- Ga$_2$O$_4$ in Pbcn: ML-HSE06 estimated band gap 4.11 eV
- AsBrSrZn in Pnna, zinc on the strontium site, in the growth regime where the defect forms most readily: ML-r2SCAN with HSE06 band edges (remark: further charges may be stable) formation energy with Fermi level in mid gap 1.44 eV
- BaS$_2$Sr in P4/nmm: ML-r2SCAN+rVV10 hole mass 0.98 m_e
- VSi$_2$/O-terminated diamond(001) Schottky junction: ML-r2SCAN interface energy -1.86 J/m²